Approximate values: calculated results with some random noise added.

We consider nickel in platinum at 400 K, for which the approximate r²SCAN ΔG_seg (bulk → GB) is -0.12 eV.
For WSe2 on GeH (remark: this method failed a lab check: barrier for holes), the valence band offset ΔEv (positive if lower in WSe2) expected from approximate r2SCAN+rVV10 with HSE06 band edges is about 0.60 eV.
Method: approximate r²SCAN; property: vacancy–solute binding energy (positive values indicate attraction); structure: diffusion of Nb-site Cr via Nb vacancies in Nb (Im-3m, bcc); value: about 0.2 eV.
For As for Si in plane 3 (site 3, with 4 Si as neighbours) at a contact of amorphous Ni0.50Si0.50 on Si, sample 4, approximate HSE06 with spin–orbit coupling gives the shift in the Schottky barrier for electrons as -0.97 eV.
